crystal & theory & remark & Young's modulus [GPa] \\
\hline
glassy Sn$_{0.43}$Ba$_{0.37}$P$_{0.2}$O$_{1.73}$ & ML-r²SCAN+rVV10 & a learned potential made the glass & 55 \\
amorphous Ti88Te12 oxide & ML-r²SCAN+rVV10 & a learned potential made the glass & 106 \\